Surrogate-model predictions

cubic rubidium auride oxide (100) with a tetragonal copper tungsten sulfide (001) overlayer was studied in estimated r²SCAN+rVV10, where its work of separation equals 0.44 J/m².
Within estimated r²SCAN+rVV10, hexagonal erbium(0001) with a hexagonal yttrium disilicide (11-20) overlayer is found to have a work of separation of 2.58 J/m².
hexagonal tantalum disilicide (10-10) with an orthorhombic Ti2Se(100) overlayer was studied in estimated r²SCAN+rVV10, where its work of separation equals 3.59 J/m².
tetragonal TiGa3(112) with a hexagonal molybdenum monocarbide (10-10) overlayer was studied in estimated r²SCAN+rVV10, where its work of separation equals 3.3 J/m².
Im-3m Ta(110) on P4132 Ta3Al2C(110) was studied in estimated r²SCAN+rVV10, where its work of separation equals 4.11 J/m².
Within estimated r²SCAN+rVV10, tetragonal Cr5B3(001) with a cubic Co2MnAl(110) overlayer is found to have a work of separation of 5.21 J/m².
Within estimated r²SCAN+rVV10, orthorhombic zirconium monogermanide (001) with a hexagonal beryllium(10-10) overlayer is found to have a work of separation of 2.5 J/m².
Within estimated r²SCAN+rVV10, Pm-3m RuAl(100) on Fm-3m K2Se(111) (remark: this method failed a lab check: work of separation) is found to have a work of separation of 1.12 J/m².
Within estimated r²SCAN+rVV10, tetragonal lanthanum copper oxysulfide (001) with a cubic holmium monosulfide (100) overlayer (remark: this method failed a lab check: work of separation) is found to have a work of separation of 1.9 J/m².
tetragonal zirconia(001) with a cubic Ti3InN(100) overlayer was studied in estimated r²SCAN+rVV10 (remark: this method failed a lab check: work of separation), where its work of separation equals 2.04 J/m².
Within estimated r²SCAN+rVV10, a film of scandium(0001) on tugarinovite-type tungsten dioxide (111) (remark: this method has passed no lab check, and failed one on pairs that react) is found to have a work of separation of 3.31 J/m².
hexagonal tantalum disulfide (0001) with a tetragonal dimolybdenum nitride (001) overlayer was studied in estimated r²SCAN+rVV10, where its work of separation equals 2.1 J/m².
Within estimated r²SCAN+rVV10, hexagonal LiPd(10-10) with a hexagonal yttrium disilicide (10-10) overlayer is found to have a work of separation of 3.2 J/m².
Within estimated r²SCAN+rVV10, Nb(110) on B-ended ReB2(0001) (rhenium diboride structure) (remark: this method has passed no lab check, and failed one on pairs that react) is found to have a work of separation of 4.83 J/m².
a film of lithium(110) on B-ended aluminium diboride-type scandium diboride (11−21) was studied in estimated r²SCAN+rVV10 (remark: this method has passed no lab check, and failed one on pairs that react), where its work of separation equals 2.68 J/m².
Within estimated r²SCAN+rVV10, hexagonal hafnium(0001) with a cubic ScRh3(111) overlayer is found to have a work of separation of 5.17 J/m².
cubic SrPd2(111) with a hexagonal zirconium(0001) overlayer was studied in estimated r²SCAN+rVV10, where its work of separation equals 2.52 J/m².
Within estimated r²SCAN+rVV10, orthorhombic Ti2Se(010) with a trigonal IrGe4(10-11) overlayer is found to have a work of separation of 2.46 J/m².
Within estimated r²SCAN+rVV10, hexagonal titanium(10-10) with a hexagonal hafnium(10-10) overlayer is found to have a work of separation of 3.93 J/m².
Within estimated r²SCAN+rVV10, a film of rhenium(0001) on V-ended aluminium diboride-type vanadium diboride (0001) (remark: this method has passed no lab check, and failed one on pairs that react) is found to have a work of separation of 5.79 J/m².
orthorhombic Pd3S(001) with a tungsten(111) (Im-3m) overlayer was studied in estimated r²SCAN+rVV10, where its work of separation equals 4.42 J/m².
Pca21 HfO2(110) on Pnnm FeAs2(010) was studied in estimated r²SCAN+rVV10, where its work of separation equals 0.87 J/m².
cubic SrHg(100) with a tetragonal titanium trialuminide (001) overlayer was studied in estimated r²SCAN+rVV10, where its work of separation equals 2.34 J/m².
Within estimated r²SCAN+rVV10, cubic Mo3Ga(100) with a cubic HoRh(100) overlayer is found to have a work of separation of 4.9 J/m².